Approximate values: calculated results with some random noise added.

Density functional theory with approximate HSE06 with spin–orbit coupling puts the shift of the electron barrier for P for Si in the film (site 1, with 3 Ni and 4 Si as neighbours) at a contact of amorphous Ni0.50Si0.50 on Si, sample 2 at about -0.1 eV.
Note that the approximate HSE06 migration barrier (along [0 0 1]) for zirconium interstitial migration in α-quartz SiO2 (#154, +2 charge state, unpaired electrons: 2) is 0.66 eV.
In the case of the interface of Al0.875Ga0.125N with In0.0625Al0.9375N, strained to AlN (0001) (remark: this method failed a lab check: barrier for holes), the hole barrier from the first layer into the second from approximate HSE06 with spin–orbit coupling is -0.11 eV.
For interstitial hydrogen in o-HfO2 (#29), we find the approximate HSE06 metastable transition level above valence band (0/-1) to be 2.3 eV.
Question: For BaSrTi2O6(110) [I4mm] [perovskite (100)] deposited on Ba2NF(10-14) [R-3m], what is the valence offset (film less substrate) in approximate r2SCAN+rVV10 with HSE06 band edges? Answer: about -1.49 eV.
System: monolayer WSi2N4 stacked on monolayer SbI3; functional: approximate r2SCAN+rVV10 with HSE06 band edges; electron barrier from the lower sheet into the upper: about 1.03 eV.
In this work, the binding energy (positive if they attract) (N_O(+3) + v_Ga(+1) → N_O–v_Ga(+4)) for N on O's site next to a vacancy of Ga in β-Ga2O3 (C2/m) (remark: N_O–v_Ga can rearrange into a lower defect; v_Ga(+1) can rearrange into a lower defect; the host may rearrange around v_Ga(+1); v_Ga can rearrange into a lower defect) at the approximate HSE06 level is about 7.58 eV.
[approximate r2SCAN+rVV10 with HSE06 band edges] The conduction offset (film less substrate) for Sr2Ge(100) [Pnma] deposited on CuGaS2(103) [I-42d] is about -0.8 eV.
Q: What is the approximate HSE06 segregation energy (from the interior of Si) for beryllium occupying Ge or Si lattice sites at the interface of germanium on (001)-oriented silicon (incorporated dose: 1.69x10^14 at/cm2)? A: about -1.09 eV.
For a system consisting of a nitrogen–germanium defect pair (N_{Si}–Ge_{Si}) in Si-I, the approximate HSE06 binding energy (positive if they attract) (Ge_Si(0) + N_Si(0) → Ge_Si–N_Si(0)) is about 0.1 eV.
With the approximate r²SCAN functional, the top of the highest hop in which the guest moves for F migration by the vacancy mechanism in BN (F-43m, zinc-blende, on N's site, paired with a vacancy of N, charge +3) (remark: The guest and the vacancy have formal charges of one sign, so they may repel, and be kept together only by the definition) works out to 4.6 eV.
In the case of Mg on Si's site next to Sc on Si's site in 4H-SiC (P63mc), the binding energy (positive if they attract) (Fermi level at mid-gap) from approximate HSE06 is -0.7 eV.
Property: top of the highest hop in which the guest moves; system: vacancy-assisted diffusion of substitutional sulfur on oxygen sites in rutile SnO2 (#136, +2 charge state); approximate HSE06 value: 1.83 eV.
